Surrogate-model predictions

We ran estimated HSE06 on a W atom occupying a Hf site paired with a Cr atom at an interstitial site in o-HfO2 in Pca21 (remark: shallow levels aren't counted) and found that its transition level above valence band (-4/-5) is 5.79 eV.